orthorhombic Ta₂Ni₃S₈(1 1 0) slab [Pbam], from the bulk band edges by ML-r2SCAN => VBM depth below vacuum 5.67 eV
Cs4Te3Se [P1], (111) surface, from the bulk band edges by ML-HSE06 => VBM depth below vacuum 3.61 eV
monoclinic Ca₂SrSb₂(0 1 0) slab [P2₁/c], from the bulk band edges by ML-r2SCAN+rVV10 => VBM depth below vacuum 3.51 eV
tetragonal ordered Ga₀.₅Al₀.₅As(1 0 1) slab [I4̄2d], from the bulk band edges by ML-HSE06 => VBM depth below vacuum 5.29 eV
orthorhombic KHfF₅(0 0 1) slab [Immm], from the bulk band edges by ML-r2SCAN => VBM depth below vacuum 8.51 eV
rhombohedral ZnReN₃(112̄0) slab [R3c], from the bulk band edges by ML-r2SCAN => VBM depth below vacuum 6.32 eV
monoclinic CaDy₂Te₄(1 0 0) slab [P2/m], from the bulk band edges by ML-r2SCAN+rVV10 (remark: 4f levels left out) => VBM depth below vacuum 4.80 eV
monoclinic GeTeS₄(1 0 0) slab [C2], from the bulk band edges by ML-r2SCAN+rVV10 => VBM depth below vacuum 6.04 eV
tetragonal C₁₅H₁₄N₄O₄(1 1 2) slab [I4/mmm], from the bulk band edges by ML-HSE06 => VBM depth below vacuum 5.90 eV
orthorhombic ferrous sulphate(0 0 1) slab [Cmcm], from the bulk band edges by ML-r2SCAN+U => VBM depth below vacuum 5.62 eV
tetragonal KBaAuTe(0 0 1) slab [P4/nmm], from the bulk band edges by ML-HSE06 => VBM depth below vacuum 4.00 eV
hexagonal Fe(SeO₃)₃(112̄0) slab [P6₃], from the bulk band edges by ML-HSE06 => VBM depth below vacuum 8.25 eV